Neural-network predictions.

When TeO3 (Fd-3m) is calculated with ML-r2SCAN meta-GGA, the shear modulus is 102 GPa.